Surrogate-model predictions

2H-WSe2 in P63/mmc, Sc on W's site next to Si on W's site | ML-predicted HSE06 | energy lowering upon pairing, Sc_W(0) + Si_W(0) → Sc_W–Si_W(0) 0.62 eV
beta-Ga2O3 in C2/m, substitutional Cd on the Ga site with the N_O substitutional defect as its nearest neighbour | ML-HSE06 (remark: shallow levels aren't counted) | CBM-referenced depth of ε(+2/+1) 2.78 eV